Estimates, from a fitted model

Columns: ML-estimated shear modulus [GPa]; ML-estimated average volume per atom [Å³ per atom]; ML-estimated bulk modulus K [GPa]
Ta2.5Sb1.5, 57, 19.76, 136
Ni4Sn3.48Sb8.52, 40.1, 22.6, 76
Tb5(GeAs)2, 45.6, 24.3, 77
BaSnSb [No. 194], 19.1, 35.8, 35.4
Al0.01Ga0.99, 35.6, 19.39, 61
Ba0.8Ca0.2H2O2, 18.9, 12.36, 36.3
Cu0.6Pt0.4C0.98, 57, 12.33, 141
Gd3Bi2, 29.0, 30.2, 57
Pd0.9Cu0.1, 52, 14.51, 186
NF5, 3.85, 13.42, 5.7
Na0.6Rb1.4PtF6, 13.8, 15.81, 28.2
Cs4Sn3F10, 9.0, 23.0, 15.2
Ta0.9O0.1Se3, 24.2, 22.5, 45.6
Y6SiGe4, 52, 23.2, 81
CrPdNi, 80, 12.86, 177
Ti0.06Ta0.94C0.97, 220, 11.00, 344